Machine-learning estimates for materials that may not exist (not simulated directly):

When ZnCr3Cu4Se9 [P4/mmm] is calculated with ML-r²SCAN, the formation energy from the elements is -0.53 eV atom⁻¹.